# Values estimated by a neural network for possibly hypothetical materials (not first-principles results)

Q: What does ML-r2SCAN+rVV10 give for Bi8AlIn7 (space group F-43m, No. 216) (remark: without LO-TO splitting)?
A: The highest zone-center phonon is 252 cm⁻¹.